Ni₂CoGe (space group Pm, #6) by ML-DFT-r2SCAN → electrical resistivity at 300 K 22.2 μΩ cm
BaTi3Nb4O17 (space group Cmcm) by ML-DFT-r2SCAN → electron effective mass m* 1.22 mₑ
ZnCN₃H₆I₃ (space group P1, #1), boron-on-carbon substitution by ML-r2SCAN with HSE06 band edges (remark: further charges may be stable) → transition level ε(0/+) measured from the VBM 0.60 eV
K₃Na₆Sn₃Bi₃PbO₂₀ (space group P1̄, #2), (11̄0) face by ML-r2SCAN+rVV10 → ionization potential (IP) 4.75 eV
MnIrTe₄ (space group P2/m, #10), (110) face by ML-DFT-r2SCAN → work function 5.08 eV
Sc₂B (space group R3̄m, #166) by ML-DFT-r2SCAN → formation energy from the elements -0.36 eV/atom
CeO₂(111) (fluorite structure) with a Pt(001) overlayer by ML-r2SCAN+rVV10 with HSE06 band edges → electron injection barrier 0.96 eV
Mo(110) on WO3(−101) (monoclinic tungsten trioxide structure) by ML-r2SCAN+rVV10 (remark: this method failed a lab check) → W_sep 1.69 J m⁻²